1. SrGe3S4 in Pm: ML-r2SCAN and r2SCAN+rVV10 electronic contribution to the dielectric constant 10.1
2. H-doped Pt at 500 K: ML-DFT (r2SCAN) grain-boundary segregation free energy ΔG_seg -0.15 eV
3. Y5As2O10Br in C2/m: ML-DFT (r2SCAN) formation energy per atom -3.12 eV atom⁻¹
4. Sc3As4 in P4/nmm: ML-DFT (r2SCAN) predicted band-gap energy 0.00 eV